Estimates, from a fitted model

Columns: ML-estimated bulk modulus [GPa]; ML-estimated θ_D [kelvins]
NaLi5SbAs 28 375
SrTi(SiO3)3 120 598
BaGe2Br2O2 24 189
TiSbO4 130 509
SrNd3GaPdO8 140 412
Y2Cd2SiS7 (No. 113) 62 284
ScPrCoBrO4 90 347
OCl3 7.1 160